Machine-learning estimates, not calculations

| crystal | functional | remark | W_sep [J m⁻²] |
|---|---|---|---|
| InSe (0001) [P6̄m2] on top of RbI (110) | ML-estimated r2SCAN+rVV10 | - | 0.18 |
| V₂O₅ (001) on top of Ca₂GeO₄ (101) | ML-estimated r2SCAN+rVV10 | - | 0.63 |
| TiRu (110) on top of BeO (112̄0) | ML-estimated r2SCAN+rVV10 | this method failed a lab check: work of separation | 1.3 |
| Cu(111) on Pd-ended PdCoO2(0001) (delafossite structure) | ML-estimated r2SCAN+rVV10 | this method has passed no lab check, and failed one on pairs that react | 4.21 |
| Pt₃Sn (111)/BeO (101̄0) stack | ML-estimated r2SCAN+rVV10 | this method failed a lab check: a work of adhesion's change between two substrates | 0.56 |
| TmIn₃ (100) on top of BaZrO₃ (100) | ML-estimated r2SCAN+rVV10 | this method failed a lab check: work of separation | 1.23 |
| PtTe₂ (0001) on top of PdGe (011) | ML-estimated r2SCAN+rVV10 | - | 0.87 |
| Ag₂BaSnSe₄ (010) on top of KO (111) | ML-estimated r2SCAN+rVV10 | - | 0.28 |
| Pm-3m HfIr3(111) on R32 Ni3S2(01-12) | ML-estimated r2SCAN+rVV10 | - | 3.37 |
| Fm-3m ThO2(110) on I4mm Pb2ZrTiO6(100) [perovskite (110)] | ML-estimated r2SCAN+rVV10 | - | 1.55 |
| AuZn (110) on top of Ag (110) | ML-estimated r2SCAN+rVV10 | - | 2.08 |
| CuAu (101)/graphite-type C (0001) stack | ML-estimated r2SCAN+rVV10 | this method failed its lab check | 0.45 |
| MgSe₂ (110) on top of GaP (110) | ML-estimated r2SCAN+rVV10 | - | 0.74 |
| CaF₂ (110) on top of MgV₂O₆ (101̄) | ML-estimated r2SCAN+rVV10 | - | 0.67 |
| Ga₂AsP (100) [zincblende (110)] on top of Cu₃VSe₄ (110) | ML-estimated r2SCAN+rVV10 | - | 0.92 |
| Ti₂GaC (0001) on top of RuAl (110) | ML-estimated r2SCAN+rVV10 | - | 5.19 |